Estimates, from a fitted model

compound | ML-estimated band gap [eV]
Ba(AuO)2, 2.83
Ca6ZrO8, 5.62
BaMo0.95S0.05O4, 4.38
Sr2NdNbO6, 3.88
Sr2SnMnS6, 1.55
CsHg0.9Pb0.1I3, 2.26
La2CoIr0.99Zr0.01O6, 0.28
Tl2ZnGeS4, 2.38
SiPd2S6, 1.60
SrMnInSb3, 0.23
RbCo2TbCl2O3 (space group R32), 3.11
CsAu3S0.1Se1.9, 2.00
Ni0.95Cd0.05O, 3.66
Rb3InSe3, 2.63
Sr3Se4, 1.89
Nd2Te3NCl9, 2.63